Learned estimates of DFT results (not first-principles results):

ML-DFT (r2SCAN) run on a-Se-S-Ga (24 at.% S and 8 at.% Ga, balance Se) (remark: a learned potential made the glass) finished: total dielectric constant (electronic + ionic) = 7.9
ML-DFT (r2SCAN) run on amorphous aluminum phosphorus oxide (P/(Al+P) = 0.35) (remark: a learned potential made the glass) finished: total dielectric constant (electronic + ionic) = 5.96
ML-DFT (r2SCAN) run on amorphous Se91Pb9 oxide (remark: a learned potential made the glass) finished: total dielectric constant (electronic + ionic) = 11.1
ML-DFT (r2SCAN) run on amorphous Zr40Hf35Bi25 oxide (remark: a learned potential made the glass) finished: total dielectric constant (electronic + ionic) = 23.3
ML-DFT (r2SCAN) run on amorphous Zr81Al19 oxynitride with 62% N (remark: a learned potential made the glass) finished: total dielectric constant (electronic + ionic) = 26.8
ML-DFT (r2SCAN) run on amorphous titanium zirconium silicon aluminum oxide (Zr/(Ti+Zr+Si+Al) = 0.28, Si/(Ti+Zr+Si+Al) = 0.24, Al/(Ti+Zr+Si+Al) = 0.11) (remark: a learned potential made the glass) finished: total dielectric constant (electronic + ionic) = 15.5
ML-DFT (r2SCAN) run on a-Te-P-Se-Ge (27 at.% P, 25 at.% Se and 10 at.% Ge, balance Te) (remark: a learned potential made the glass) finished: total dielectric constant (electronic + ionic) = 17.7
ML-DFT (r2SCAN) run on amorphous Zr65Ni21Hf11Lu3 oxide (remark: a learned potential made the glass) finished: total dielectric constant (electronic + ionic) = 21.8
ML-DFT (r2SCAN) run on amorphous tantalum aluminum oxide (Ta0.78Al0.22O2.28) (remark: a learned potential made the glass) finished: total dielectric constant (electronic + ionic) = 15.1
ML-DFT (r2SCAN) run on amorphous aluminum titanium zirconium silicon oxide (Ti/(Al+Ti+Zr+Si) = 0.25, Zr/(Al+Ti+Zr+Si) = 0.07, Si/(Al+Ti+Zr+Si) = 0.06) (remark: a learned potential made the glass) finished: total dielectric constant (electronic + ionic) = 12.8
ML-DFT (r2SCAN) run on amorphous silicon boron phosphorus oxide (B/(Si+B+P) = 0.4, P/(Si+B+P) = 0.11) (remark: a learned potential made the glass) finished: total dielectric constant (electronic + ionic) = 3.76
ML-DFT (r2SCAN) run on amorphous P51N33H16 at 2.255 g/cm³ (remark: a learned potential made the glass) finished: total dielectric constant (electronic + ionic) = 9.1
ML-DFT (r2SCAN) run on amorphous Ge12Se65S23 (remark: a learned potential made the glass) finished: total dielectric constant (electronic + ionic) = 6.86
ML-DFT (r2SCAN) run on a-HfBaSiON (19.8 at.% Hf, 14.9 at.% Ba, 5.7 at.% Si, 47.1 at.% O and 12.5 at.% N) (remark: a learned potential made the glass) finished: total dielectric constant (electronic + ionic) = 15.2
ML-DFT (r2SCAN) run on amorphous Ta46Bi26Zr15Ti13 oxide (remark: a learned potential made the glass) finished: total dielectric constant (electronic + ionic) = 23.5
ML-DFT (r2SCAN) run on amorphous Ge24In26Se50 (remark: a learned potential made the glass) finished: total dielectric constant (electronic + ionic) = 23.3